At the ML-r²SCAN on a learned potential's paths level, Gaᵢ diffusion in tetragonal Cs₄HgGa₁₂Sb₆P₄ in I4̄2m (ion charge: 3, path: the easiest) shows a migration energy ΔEm of 0.57 eV. At the ML-r²SCAN on a learned potential's paths level, Ge vacancy hopping in orthorhombic Cu₅Zn₂Ge in Pmma (path: the easiest) shows a migration energy ΔEm of 0.80 eV. At the ML-HSE06 on a learned potential's paths level, Mg vacancy hopping in rhombohedral MgB₂O₄ in R3 (ion charge: 2, path: the easiest) shows a migration energy ΔEm of 1.03 eV. According to ML-HSE06 on a learned potential's paths, K migration by the vacancy mechanism in K6AmO6 in R-3 (charge: 2, path: the easiest) has a migration energy ΔEm of 0.48 eV. According to ML-HSE06 on a learned potential's paths, Bᵢ diffusion in monoclinic YMgB₅O₁₀ in P2₁/c (ion charge: 2, path: the easiest) has a migration energy ΔEm of 1.05 eV. According to ML-r²SCAN on a learned potential's paths, In migration by the vacancy mechanism in AgInAsO5 in P-1 (charge: 3, path: the easiest) has a migration energy ΔEm of 1.70 eV. According to ML-r²SCAN on a learned potential's paths, O vacancy hopping in orthorhombic BaNb₂O₆ in Pbam (ion charge: -2, path: the easiest) has a migration energy ΔEm of 0.58 eV. At the ML-r²SCAN on a learned potential's paths level, Ba vacancy hopping in hexagonal Ba₂TlAlO₅ in P6₃/mmc (ion charge: 2, path: the easiest) shows a migration energy ΔEm of 1.56 eV. At the ML-r²SCAN on a learned potential's paths level, Alᵢ diffusion in tetragonal Sc₅TiAl₄ in P4/mmm (path: the easiest) shows a migration energy ΔEm of 0.57 eV. According to ML-HSE06 on a learned potential's paths, O vacancy hopping in cubic ZnB₂O₄ in Fd3̄m (ion charge: -2, path: the easiest) has a migration energy ΔEm of 1.36 eV. According to ML-r²SCAN on a learned potential's paths, Ni vacancy hopping in half-Heusler TmNiSb (ion charge: 3, path: the easiest) has a migration energy ΔEm of 1.84 eV. According to ML-r²SCAN on a learned potential's paths, Pdᵢ diffusion in monoclinic Ba₇Hf₃B₆Pd₄O₃₀ in P2₁ (ion charge: 2, path: the easiest) has a migration energy ΔEm of 0.97 eV. At the ML-r²SCAN on a learned potential's paths level, O vacancy hopping in triclinic C₉H₁₂N₆OS in P1̄ (ion charge: -2, path: the easiest) shows a migration energy ΔEm of 1.21 eV. At the ML-r²SCAN on a learned potential's paths level, Cu vacancy hopping in monoclinic Cu₂MgSiSb₂S₂ in C2 (ion charge: 1, path: the easiest) shows a migration energy ΔEm of 0.62 eV. At the ML-r²SCAN on a learned potential's paths level, Hgᵢ diffusion in monoclinic CsHgTe in C2/m (ion charge: 3, path: the easiest) shows a migration energy ΔEm of 0.30 eV. At the ML-HSE06 on a learned potential's paths level, O migration by the vacancy mechanism in Mg4Sb2O9 in P-3c1 (charge: 2, path: the easiest) shows a migration energy ΔEm of 1.29 eV. At the ML-HSE06 on a learned potential's paths level, S vacancy hopping in monoclinic ScInS₃ in P2₁/m (ion charge: -2, path: the easiest) shows a migration energy ΔEm of 0.99 eV. At the ML-r²SCAN on a learned potential's paths level, Y vacancy hopping in cubic YTa₂₆C₂₇ in Fm3̄m (path: the easiest) shows a migration energy ΔEm of 3.94 eV. According to ML-r²SCAN+rVV10 on a learned potential's paths, Mo vacancy hopping in cubic GaMo₄S₈ in F4̄3m (path: the easiest) has a migration energy ΔEm of 2.14 eV. At the ML-r²SCAN on a learned potential's paths level, Agᵢ diffusion in tetragonal LiSrAgGeS₄ in I4̄ (ion charge: 1, path: the easiest) shows a migration energy ΔEm of 0.10 eV. According to ML-r²SCAN on a learned potential's paths, B migration by the vacancy mechanism in WB2 in P63/mmc (path: the easiest) has a migration energy ΔEm of 1.22 eV. According to ML-HSE06 on a learned potential's paths, Ca vacancy hopping in orthorhombic Ca₃V₂O₈ in Cmce (ion charge: 2, path: the easiest) has a migration energy ΔEm of 1.08 eV. At the ML-HSE06 on a learned potential's paths level, Te migration by the vacancy mechanism in Sc2Te3 in Fddd (charge: -2, path: the easiest) shows a migration energy ΔEm of 1.67 eV. According to ML-r²SCAN on a learned potential's paths, Cuᵢ diffusion in cubic Cu₃Sb in Pm3̄m (path: the easiest) has a migration energy ΔEm of 0.10 eV. According to ML-HSE06 on a learned potential's paths, O migration by the vacancy mechanism in SnTa2O6 in C2/c (charge: -2, path: the easiest) has a migration energy ΔEm of 1.07 eV. According to ML-r²SCAN on a learned potential's paths, Ca migration by the vacancy mechanism in Ca3SiO5 in I4/mcm (charge: 2, path: the easiest) has a migration energy ΔEm of 1.23 eV. At the ML-r²SCAN on a learned potential's paths level, Ca vacancy hopping in orthorhombic CaAgY₂ in Cmcm (path: the easiest) shows a migration energy ΔEm of 0.53 eV. According to ML-r²SCAN on a learned potential's paths, Au vacancy hopping in hexagonal Au₃In in P6₃/mmc (path: the easiest) has a migration energy ΔEm of 0.40 eV. At the ML-HSE06 on a learned potential's paths level, O vacancy hopping in orthorhombic CaZrO₃ in Pnma (ion charge: -2, path: the easiest) shows a migration energy ΔEm of 0.61 eV. According to ML-r²SCAN on a learned potential's paths, Os vacancy hopping in hexagonal NbOs₇ in P6̄m2 (path: the easiest) has a migration energy ΔEm of 2.59 eV. At the ML-r²SCAN on a learned potential's paths level, Sr vacancy hopping in rhombohedral Sr₃Co₂ in R3̄ (path: the easiest) shows a migration energy ΔEm of 0.38 eV. At the ML-r²SCAN+rVV10 on a learned potential's paths level, Kᵢ diffusion in triclinic KC₆O₃NH₂I₂ in P1̄ (ion charge: 1, path: the easiest) shows a migration energy ΔEm of 0.38 eV.